crystal  space group  case  theory  ionisation energy [eV]
CaCu2SiS4 (112)  I-42m, tetragonal  from the bulk band edges  ML-DFT-r2SCAN  5.15
silicon nitride (01-12)  R3c, rhombohedral  from the bulk band edges  ML-DFT-r2SCAN  6.61
KSn2I5 (001)  I4/mcm, tetragonal  from the bulk band edges  ML-r2SCAN+rVV10  5.16
Sr2TiSiO6 (10-1)  P21/m, monoclinic  from the bulk band edges  ML-DFT-r2SCAN  5.98